## film of Y(0001) on SnO<sub>2</sub>(101)
ML-r2SCAN+rVV10 with HSE06 band edges results
electron barrier: -0.3 eV

## LaSi<sub>2</sub> (lanthanum disilicide) (R32, No. 155)
ML-DFT-PBEsol results
resistivity at 300 K: 30 μΩ cm

## Ga<sub>0.4375</sub>In<sub>0.5625</sub>As/InSb<sub>0.125</sub>As<sub>0.875</sub> heterostructure, strained to GaAs<sub>0.1875</sub>Sb<sub>0.8125</sub> (110)
ML-HSE06+SOC results
remark: this method failed a lab check
electron barrier from the first layer into the second: 0.1 eV

## SrZn<sub>2</sub>P<sub>2</sub> (P-3m1, No. 164), Si<sub>P</sub>
ML-DFT-HSE06 results
remark: further charges may be stable
transition level above valence band (+1/0): 0.0 eV

## Sc<sub>6</sub>P<sub>2</sub>Te<sub>3</sub>S (C2/m, No. 12), Vac<sub>S</sub> (q = 0), in the sulfur-rich limit
ML-DFT-r2SCAN results
defect formation energy: 4.9 eV

## Gd<sub>5</sub>Y<sub>3</sub>O<sub>12</sub> (C2, No. 5)
ML-DFT-r2SCAN results
electronic permittivity: 3.9

## amorphous Al78Si14Ta8 oxynitride with 85% N
ML-r2SCAN+rVV10 results
remark: a learned potential made the glass
Young's modulus: 225 GPa

## CsLiSe (P4/nmm, No. 129), (001) face
ML-DFT-r2SCAN results
ionization potential: 2.3 eV